Estimates, from a fitted model

# ML-estimated heat of formation [eV/atom]
VNa3S3O13 | -1.9
KIS2Fe2 (Pca21, no. 29) | -0.8
FeNi2 intermetallic | -0.08
Rb3NaCu2F8 (rubidium sodium copper fluoride) | -2.6
AgEuSF | -2.2
Re3Sb7 (rhenium antimonide) | 0.02
TbO6 (terbium oxide) | -1.2
NiPt3 intermetallic | -0.05